Estimates, from a fitted model

# ML-estimated heat of formation [eV/at.]; ML-estimated volume per atom [Å³]
ThSe3 is -1.52 26.8
Np5Ge3 is -0.49 23.2
PuGeNi2 is -0.54 15.73
DyUGa3 is -0.59 21.1
U2O3 (P-3m1) is -3.38 14.83
RhUO is -1.97 14.92
U5Sn3 is -0.29 26.3
UTiAlAsO9 is -2.76 14.10